Learned estimates of DFT results for possibly hypothetical materials

Calculations on Ba3SiO5 (P-43m) with ML-r2SCAN meta-GGA yield a high-frequency dielectric constant ε∞ of 3.36.

Calculations on AcO₁₁Te₂VY₂ (No. 123) with ML-HSE06, on the structure from r2SCAN+U yield a high-frequency dielectric constant ε∞ of 4.14.

Calculations on barium iron oxide (BaFe₂O₃) (No. 6) with ML-r2SCAN and PBEsol+U yield a high-frequency dielectric constant ε∞ of 6.35.

Calculations on magnesium scandium selenide (No. 51) with ML-r2SCANh yield a high-frequency dielectric constant ε∞ of 6.59.

Calculations on Mg₂STe (No. 160) with ML-r2SCAN and r2SCAN+rVV10 yield a high-frequency dielectric constant ε∞ of 4.49.

Calculations on MoS₄Se₂W₂ (No. 156) with ML-HSE06 hybrid DFT yield a high-frequency dielectric constant ε∞ of 10.8.

Calculations on cesium potassium tin sulfide (CsKSnS₃) (No. 12) with ML-r2SCAN and r2SCAN+rVV10 yield a high-frequency dielectric constant ε∞ of 3.62.

With ML-r2SCAN and r2SCAN+rVV10, we obtain for nitrosonium hexafluorophosphate (No. 7) a high-frequency dielectric constant ε∞ of 2.14.

With ML-r2SCAN meta-GGA, we obtain for potassium hexachloroniobate(V) (No. 15) a high-frequency dielectric constant ε∞ (r2SCAN) of 3.61.

With ML-r2SCANh, we obtain for Cu₂HgPSeTe₃ (No. 8) a high-frequency dielectric constant ε∞ of 12.2.

Calculations on Mg2GeO5 (I4mm) with ML-r2SCAN meta-GGA yield a high-frequency dielectric constant ε∞ of 2.70.

Calculations on Cd₃Li₈Mg₄P₈Zn (No. 81) with ML-HSE06, on the structure from r2SCAN yield an optical dielectric constant ε∞ calculated with HSE06 of 7.34.

With ML-HSE06 hybrid DFT, we obtain for NaP₂S₆Sc (No. 43) a high-frequency dielectric constant ε∞ of 4.16.

With ML-r2SCAN meta-GGA, we obtain for the Li-Hf-Pt-Al compound LiHfPtAl (No. 216) a high-frequency dielectric constant ε∞ of 16.1.

With ML-r2SCAN meta-GGA, we obtain for Ag₃Na₃O₈Sb₂ (No. 62) a high-frequency dielectric constant ε∞ of 4.06.

Calculations on rubidium potassium telluride (RbKTe₂) (No. 189) with ML-HSE06 hybrid DFT yield a high-frequency dielectric constant ε∞ of 4.09.